Approximate values from a learned model for real and hypothetical materials (not calculations):

At the ML-DD-r2SCANH with spin-orbit coupling level, tetragonal Nd2Fe3Sb3Mo3O24 [I41md, tetragonal] (remark: 4f levels left out) shows a minimum direct energy gap less the fundamental gap with the dielectric-dependent hybrid DD-r²SCANH of 0.01 eV.

According to ML-r2SCAN, tetragonal Ti2Si6IrRu3Rh8 [P4/mmm, tetragonal] has a C11 of 415 GPa.

At the ML-r2SCAN level, tetragonal TaNi9Sb2 [P4/mmm, tetragonal] shows a fractional change in magnetic moment per fractional change in volume of 3.6.

According to ML-r2SCAN with spin–orbit coupling, orthorhombic C15H13N3 [Cmcm, orthorhombic] has a conduction-band spin splitting of 0 meV.

According to ML-r2SCAN, tetragonal MgNbGe2 [P4/mmm, tetragonal] has an interband ε2 at 1.25 eV of 24.

According to ML-r2SCAN, orthorhombic Ra2NpO4 [Pbam, orthorhombic] has a vibrational contribution to the free energy at 1000 K of -356 meV/atom.

At the ML-r2SCAN level, orthorhombic Sn2Ru3Co3 [Pmmm, orthorhombic] shows an interband ε2 at 5 eV of 9.

According to ML-HSE06, K2GeO3 [I222] has a predicted minimum direct energy gap of 5.1 eV.

At the ML-r2SCAN+rVV10 level, orthorhombic LaRh(111)/tetragonal ZnGa2Te4(100) shows an interfacial dipole of -1.9 eV.

At the ML-r2SCAN level, YMgPdZn [F-43m] shows a longitudinal wave velocity of 4.3 km s⁻¹.

At the ML-r2SCAN+U level, monoclinic CaLu7Mn8O24 [Pm, monoclinic] shows a Js of 0.80 T.

At the ML-r2SCAN level, orthorhombic Mg3Pt2Sn [Cmmm, orthorhombic] shows an interconnect figure of merit ρλ of 13 ×10⁻¹⁶ Ω m².